## Pm-3m YPt3(111) on Fd-3m C(111), fit 2
ML-r²SCAN+rVV10 results
remark: this method failed a lab check
work per unit area to separate the interface into two free surfaces: 4.84 J/m2

## TaB (111) (Cmcm)/YSi₂ (001) (I4₁/amd) interface
ML-r²SCAN+rVV10 results
remark: this method failed a lab check
work per unit area to separate the interface into two free surfaces: 3.20 J/m2

## NbN (10-10) (P-6m2)/ScAs (100) (Fm-3m) interface
ML-r²SCAN+rVV10 results
remark: this method failed a lab check
work per unit area to separate the interface into two free surfaces: 1.01 J/m2

## LaB₆ (111) (Pm-3m)/V₃In₂ (100) (P4/mbm) interface
ML-r²SCAN+rVV10 results
remark: this method failed a lab check
work per unit area to separate the interface into two free surfaces: 2.07 J/m2

## In₆S₇ (001) (P2₁/m)/GeTe (11-20) (R3m) interface
ML-r²SCAN+rVV10 results
remark: this method failed a lab check
work per unit area to separate the interface into two free surfaces: 0.44 J/m2

## LaCd (111) (Pm-3m)/CdS (0001)A (P6₃mc) interface
ML-r²SCAN+rVV10 results
remark: this method failed a lab check
work per unit area to separate the interface into two free surfaces: 2.09 J/m2

## SrWO₄ (101) (I4₁/a)/InP (110) (F-43m) interface
ML-r²SCAN+rVV10 results
remark: this method failed a lab check
work per unit area to separate the interface into two free surfaces: 0.48 J/m2

## Pm-3m BaZrO3(100) on P-4m2 InGaAs2(100) [zincblende (110)]
ML-r²SCAN+rVV10 results
remark: this method failed a lab check
work per unit area to separate the interface into two free surfaces: 0.70 J/m2

## YMg (100) (Pm-3m)/CsGeI₃ (11-20) (R3m) interface, lattice match 2
ML-r²SCAN+rVV10 results
remark: this method failed a lab check
work per unit area to separate the interface into two free surfaces: 1.82 J/m2

## Cr₂AlC (0001) (P6₃/mmc)/As₂Te₃ (001) (C2/m) interface
ML-r²SCAN+rVV10 results
remark: this method failed a lab check
work per unit area to separate the interface into two free surfaces: 3.10 J/m2

## CaWO₄ (112) (I4₁/a)/ZrGe₂ (001) (Cmcm) interface, lattice match 3
ML-r²SCAN+rVV10 results
remark: this method failed a lab check
work per unit area to separate the interface into two free surfaces: 0.93 J/m2

## V₃B₂ (100) (P4/mbm)/WS₂ (0001) (P6₃/mmc) interface
ML-r²SCAN+rVV10 results
remark: this method failed a lab check
work per unit area to separate the interface into two free surfaces: 1.67 J/m2

## TaB₂ (10-11) (P6/mmm)/Ta (110) (Im-3m) interface, lattice match 2
ML-r²SCAN+rVV10 results
remark: this method failed a lab check
work per unit area to separate the interface into two free surfaces: 4.61 J/m2

## Pm-3n Nb3Ge(110) on I4/mmm TiGa3(001)
ML-r²SCAN+rVV10 results
remark: this method failed a lab check
work per unit area to separate the interface into two free surfaces: 4.16 J/m2

## Nb₅Ge₃ (211) (I4/mcm)/GaPO₄ (10-12) (P3₁21) interface, lattice match 3
ML-r²SCAN+rVV10 results
remark: this method failed a lab check
work per unit area to separate the interface into two free surfaces: 2.41 J/m2

## Fe₃Si (111) (Fm-3m)/Si (100) (Fd-3m) interface, lattice match 2
ML-r²SCAN+rVV10 results
remark: this method failed a lab check
work per unit area to separate the interface into two free surfaces: 3.88 J/m2